Estimated by a model fitted to DFT

Crystal; Theory; Remark; Result
zirconium germanate (001) covered by VTc(100); ML-r2SCAN+rVV10; this method failed a lab check: work of separation; work of separation per unit area 2.86 J m-2
SrMg2As2(10-11) covered by Ca2ZnN2(001); ML-r2SCAN+rVV10; -; work of separation per unit area 0.78 J m-2
trigonal silica(10-10) covered by YbPd(111); ML-r2SCAN+rVV10; this method failed a lab check: work of separation; work of separation per unit area 2.68 J m-2
indium vanadate (010) covered by silver(100); ML-r2SCAN+rVV10; this method failed a lab check: work of separation; work of separation per unit area 0.89 J m-2
cadmium telluride (110) covered by ZrW2(111); ML-r2SCAN+rVV10; this method failed a lab check: work of separation; work of separation per unit area 2.06 J m-2
Pm-3m RuAl(100) on Fm-3m CaS(100); ML-r2SCAN+rVV10; this method failed a lab check: work of separation; work of separation per unit area 1.87 J m-2
BaCu2O2(100) covered by bismuth telluride (0001); ML-r2SCAN+rVV10; -; work of separation per unit area 0.54 J m-2
cadmium(0001) in contact with sodium fluoride (001); ML-r2SCAN+rVV10; this method failed a lab check: a work of adhesion's change between two substrates; interface separation energy 0.28 J m-2
Pd(111) on NbO(110) (niobium monoxide structure); ML-r2SCAN+rVV10; this method has passed no lab check, and failed one on pairs that react; interface separation energy 3.6 J m-2
antimony triiodide (01-12) covered by protactinium nitride (100); ML-r2SCAN+rVV10; this method failed a lab check: work of separation; work of separation per unit area 1.73 J m-2
strontium indate (101) covered by CuMnAs(100); ML-r2SCAN+rVV10; this method failed a lab check: work of separation; work of separation per unit area 1.36 J m-2
cubic zirconia(111) covered by TaIr3(111); ML-r2SCAN+rVV10; this method failed a lab check: work of separation; work of separation per unit area 1.67 J m-2